Properties predicted by machine learning for materials that may not exist (not calculations):

hexagonal Y3CuGeS7 (P63, hexagonal), Ti at the Y position, at the defect's most favorable μ limit / ML-r2SCAN with HSE06 band edges (remark: further charges may be stable) / energy of defect formation with the Fermi level at the gap centre: 1.39 eV
GeSi6Se12S2 (I-4), interstitial Be / an ML model of the study of a defect (r2SCAN+rVV10, against HSE06's band edges) (remark: further charges may be stable) / ΔHf of the defect at EF = E_VBM + Eg/2 in its most favorable growth limit: 1.98 eV
trigonal Ta9C2N4 (P-3c1, trigonal) / ML-r2SCAN / predicted E_gap: 0.00 eV
Na(110)/NaF(001) (rock salt structure) / ML-r2SCAN+rVV10 (remark: this method failed a lab check) / interfacial work of separation: 0.20 J/m^2
orthorhombic NaErTi2O6 (110) surface (Pmn21, orthorhombic) / ML-r2SCAN / γ_surf: 1.22 J/m^2
Sn2GeAsSe5 (P-1) / ML-HSE06 / predicted E_gap: 0.77 eV
monoclinic Ag3SiAs7 (P21/m, monoclinic) / ML-r2SCAN / incompressibility: 59 GPa
AlSb(001)/Ni3Sn4 interface / ML-r2SCAN / γ_int: 0.72 J/m^2
Rh(111)/B-terminated MoB2(0001) (rhombohedral MoB2 structure) / ML-r2SCAN+rVV10 (remark: this method failed a lab check) / interfacial work of separation: 4.46 J/m^2
melt-quenched amorphous W0.9Ni0.1 / ML-r2SCAN (remark: a learned potential made the glass) / dens.: 16.65 g/cm3
hexagonal Ca3Y3Al12SiN18 (P63mc, hexagonal) / ML-r2SCAN / incompressibility: 172 GPa
orthorhombic InSn2Se3 (Immm, orthorhombic) / ML-r2SCAN+rVV10 / ΔEf: -0.44 eV atom⁻¹
orthorhombic ScGe(111) grown on hexagonal Ti5Si3(10-10) / ML-r2SCAN+rVV10 (remark: this method failed a lab check) / interfacial work of separation: 3.14 J/m^2
Mn2NF5 (P21/c), (110) surface, from the bulk band edges / ML-HSE06 / ionisation energy: 7.63 eV
ZrNi2Ga on BP(110) / ML-r2SCAN / γ_int: 1.11 J/m^2
4H-SiC(0001)/Rh interface / ML-r2SCAN with HSE06 band edges (remark: this method failed a lab check) / Schottky barrier height for electrons: 1.92 eV
HfGeSe3 (P21/c), at 300 K / ML-r2SCAN+rVV10 / lattice thermal conductivity κl in the absence of isotopic disorder: 1.79 W/m-K
orthorhombic NiAl2S3 (Cmc21, orthorhombic) / ML-r2SCAN and r2SCAN+rVV10 / electronic dielectric constant: 7.54
rhombohedral LaFe3Ni4Si14 (R3, rhombohedral) / ML-PBEsol / resistivity ρ at 300 K: 48 μΩ cm
cubic Rb6Ba4Na3Am3As2I20 (Fm-3m, cubic) / ML-r2SCAN+rVV10 / CBM effective mass: 2.51 mₑ
interface of β-Al0.75In0.5Ga0.75O3 with β-(In0.125Ga0.875)2O3 on β-Al1.25Ga0.75O3(010) / an ML model of a dielectric-dependent hybrid with spin–orbit coupling (remark: this method failed a lab check) / valence band offset of the first layer with respect to the second layer: 0.11 eV
Cu, iron dissolved at low concentration / ML-r2SCAN / dissolution energy from the elemental solute: 0.73 eV
CaMg3SiN4 (I41/a), Co on Ca's site / ML-r2SCAN with HSE06 band edges (remark: further charges may be stable) / (+/0) thermodynamic transition level above the valence band edge: 0.93 eV
cubic Ge(100) grown on trigonal MgBr2(0001) / ML-r2SCAN+rVV10 (remark: this method failed a lab check) / interfacial work of separation: 0.24 J/m^2
AlGaN2(0001)/Zr3Ir interface / ML-r2SCAN / γ_int: -0.95 J/m^2
rhombohedral AgScO2(0001)/cubic RbF(100) stack / ML-r2SCAN+rVV10 with HSE06 band edges / valence band offset of the film with respect to the substrate: 3.87 eV
amorphous Ti47Si38Al15 oxide / ML-r2SCAN (remark: a learned potential made the glass) / formation energy: -2.97 eV atom⁻¹
glassy Al2O3/Nb2O5-doped HfO2 (9.5 mol% Al2O3 and 8.9 mol% Nb2O5) / ML-r2SCAN (remark: a learned potential made the glass) / static relative permittivity: 18.4
GdGaO3 (Pnma) / ML-r2SCAN / CBM effective mass: 0.47 mₑ
ZnO(0001)/OsO2 interface / ML-r2SCAN with HSE06 band edges (remark: this method failed a lab check) / Schottky barrier height for electrons: 0.98 eV
Hg2PaF7 (Cc) / ML-r2SCAN+rVV10 / incompressibility: 42.8 GPa
orthorhombic Co2Ni3P3 (Pbam, orthorhombic) / ML-r2SCAN (remark: without LO-TO splitting) / maximum zone-center phonon frequency (no LO-TO splitting): 443 1/cm